Estimates, from a fitted model

Columns: ML-estimated band gap [eV]; ML-estimated Young's modulus [GPa]; ML-estimated enthalpy of formation ΔH_f [eV per atom]; ML-estimated average volume per atom [Å^3]; ML-estimated shear modulus [GPa]
Al$_{0.5}$In$_{0.5}$As 1.56 86 -0.44 25 34.9
Rb2SI2Br4 1.84 17.2 -0.9 36 6.7
Cs6P4Pb3S16 2.59 21.3 -0.9 30 8.5
Ca$_{3}$Zn$_{2}$As$_{2}$H$_{4}$CO$_{14}$ 4.80 87 -2.0 10.9 34.0
B$_{3}$Ca$_{3}$O$_{9}$Yb 4.07 138 -3.3 11.8 52
Tl$_{0.05}$Cs$_{0.95}$HgBr$_{3}$ 2.78 23.8 -1.2 37 9.1
SnCu2O3Cl2 2.37 60 -1.1 16.6 22.8
Ti0.2Ge0.8O2 3.77 280 -2.2 10.0 108
KRe$_{0.6}$Mo$_{0.4}$Br$_{4}$ 1.74 14.8 -1.0 32 5.7
Ca0.9Sr0.1TiO3 3.32 258 -3.5 11.3 106
Ga$_{4}$Se$_{5}$ 2.16 56 -0.8 25 21.4
CsZn4Al0.8In4.2Te12 1.70 38.0 -0.56 33 15.0
Ca0.63Eu0.37ZrO3 2.71 210 -3.7 13.2 84
LuNaSe$_{2}$ 3.21 69 -1.9 25 27.9
Gd$_{2}$Pb$_{2}$S$_{7}$ (Fd$\bar{3}$m) 1.46 73 -1.2 24 30.0
NiSiTe$_{3}$ 0.38 45.2 -0.23 26 17.6